Wherever a method is named below, the value is a machine-learned estimate of what it would give, not a calculation or measurement. Some random noise has been added.

With ML-estimated r2SCAN+rVV10, the relaxed interfacial work of separation for Ag(001) on Mo2C(111) (ζ-Fe2N structure) with an amount of H equivalent to 0.27 ML between them (remark: this method has passed no lab check, and failed one on pairs that react) is about 2.3 J/m².
The table lists the ML-estimated HSE06 complex binding energy (sum of the two neutral formation energies minus that of the neutral pair) for the nearest-neighbour pair of interstitial Co and a single Cr atom replacing Ge in SiGe, ordered as zinc blende (the real alloy is random) as 1.5 eV.
Here the relaxed work of separation for Al(001) on rutile-type TiO2(110) with 12.5 atoms/nm² of Al where the two meet (remark: not checked against measurements) is given by ML-estimated r2SCAN as 1.40 J/m2.
The ML-estimated r2SCAN energy of segregation (dopant at the optimal interface site minus dopant in the semiconductor) for a substitutional In atom at the Ge(110) face beneath a layer of Nb3Ge (A15) (remark: an idealized interface) is -0.68 eV.
The segregation energy (dopant energy at the best interface site minus that inside the semiconductor) for substitutional P on the Si site at the boundary between SiGe(001) and a film of LuSi (remark: an idealized interface), according to ML-estimated r2SCAN, is -0.1 eV.
ML-estimated HSE06 puts the defect binding energy (pair and separate parts all uncharged, positive means bound) for the 1NN complex of interstitial Au with Ti at an interstitial site in hafnon, HfSiO4 at 3.0 eV.
The capture energy (drop in energy on adding one neutral interstitial to the neutral cluster) obtained with ML-estimated HSE06 for a single Cu interstitial attached to a vacancy decorated with two Bi on adjacent substitutional sites in Ge (Fd-3m) is about 2.1 eV.
Note that the ML-estimated r2SCAN relaxed work of separation for the Ag(111)/ZrO2(111) (baddeleyite structure) interface after the addition of 10.1 N atoms per square nanometre (remark: not checked against measurements) is 0.03 J/m2.
Our ML-estimated r2SCAN estimate of the relaxed interfacial work of separation for the Nb(110)/N-ended ε-Fe2N-type Ta2N(-12-11) interface after the addition of an amount of P equivalent to 1 ML (remark: not checked against measurements) is 1.93 J/m2.
ML-estimated r2SCAN puts the interface segregation energy (referenced to the dopant inside the semiconductor, negative if the best interface site attracts it) for the Pt_i defect at the boundary between Si(001) and a film of amorphous Si0.9Ge0.1O2 (remark: an idealized interface; a learned potential made the glass) at -0.4 eV.
The ML-estimated HSE06 number for the neutral binding energy (referenced to the two isolated neutral defects, positive if pairing is favoured) of the first-neighbour pair formed by substitutional vanadium on the Ca site and one Ba atom in place of a host Ca atom in CaF2 is 0.9 eV.
Evaluating the pairing energy (isolated neutral defects minus neutral pair, positive if bound) for silicon containing Ag substituting for Si and W on the Si sublattice as nearest neighbours with ML-estimated HSE06 gives 0.6 eV.
The predicted interfacial dopant segregation energy for interstitial Na in the interfacial region of PtSi/Ge(110) (remark: an idealized interface), using ML-estimated r2SCAN, is about -1.0 eV.
Next is a single H interstitial at the interface of Si(111) with an overlayer of Nb3Ga (remark: an idealized interface), where ML-estimated r2SCAN puts the bulk-to-interface segregation energy at -1.1 eV.
ML-estimated HSE06 predicts the defect-defect binding energy for a single Ta interstitial immediately neighbouring Au at a site normally held by Si in SiGe, ordered as zinc blende (the real alloy is random) (remark: all defects neutral) to be 1.8 eV.
We report the ML-estimated HSE06 binding energy for the first-neighbour pair formed by the Se_N substitutional defect and the Sc-on-Ga substitution in wurtzite GaN (remark: all defects neutral) as 0.7 eV.
The table lists the ML-estimated r2SCAN+rVV10 work of separation for Zn(0001) in contact with Ti-ended Ti2AlC(0001) (211 MAX structure) across an interface containing 1.8e14 N atoms per square centimetre (remark: this method has passed no lab check, and failed one on pairs that react) as 2.8 J/m².
